{"formula": "amorphous Si54P31Cu15 oxide", "xc": "ML-r²SCAN+rVV10", "remark": "a learned potential made the glass", "Young's modulus [GPa]": 59}